1. YFeO3 (Pnma): ML-HSE06, on the structure from r2SCAN+U, of the electrons alone, at long wavelengths refractive index 2.23
2. Sr4GeSe5 (I4): ML-r2SCAN and r2SCAN+rVV10 refractive index 2.43
3. monoclinic La$_3$SbO$_3$ (C2/m): ML-DFT (r2SCAN) refractive index 2.83
4. trigonal Ta$_2$Fe$_4$O$_9$ (P-3c1): ML-hybrid DFT (HSE06) refractive index 2.14
5. InNi6H10C8O21 (P-1): ML-hybrid DFT (HSE06) refractive index 1.70
6. Ca6HoSc(NdO3)6 (R-3): ML-hybrid DFT (HSE06) refractive index 1.92
7. tetragonal CoCa$_2$Ge$_2$O$_7$ (P-42$_1$m): ML-hybrid DFT (HSE06) refractive index 1.74
8. hexagonal Ru$_3$CeBa$_4$O$_{12}$ (P6$_3$): ML-r2SCAN and PBEsol+U refractive index 2.96
9. tetragonal In$_3$AgP$_2$Te$_2$ (P-4m2): ML-HSEsol, of the electrons alone, at long wavelengths refractive index 3.02
10. rhombohedral InAlB$_2$O$_6$ (R-3): ML-r2SCAN, of the electrons alone, at long wavelengths refractive index 1.81
11. HfAl2O5 (P21/c): ML-r2SCANh, of the electrons alone, at long wavelengths refractive index 1.90
12. trigonal YErSeO$_6$ (P312): ML-DFT (r2SCAN) refractive index 1.97
13. monoclinic Nb$_2$La$_5$O$_{12}$ (C2/m): ML-r2SCAN and HSE06 refractive index 2.11
14. tetragonal Sn$_4$Sr$_3$BaO$_{12}$ (P4/mmm): ML-r2SCANh, of the electrons alone, at long wavelengths refractive index 1.97
15. Ca2CuTeO6 (I4/m): ML-HSE06, on the structure from r2SCAN+U, of the electrons alone, at long wavelengths refractive index 1.97
16. tetragonal BeNa$_3$F$_5$ (I4/mcm): ML-r2SCAN, of the electrons alone, at long wavelengths refractive index 1.361